Estimates, from a fitted model

Columns: ML-estimated formation enthalpy [eV atom⁻¹]; ML-estimated characteristic Debye temperature [kelvins]
Cu10Pb7 0.09 190
Lu2Mn3Ge3Rh2O15 -2.23 420
NbH5 0.05 400
AgF2H -1.38 170
Fe2SeO2 -1.14 330
ScGe3 -0.48 370
RuP3 -0.58 570
TlK3Cl6 -1.70 160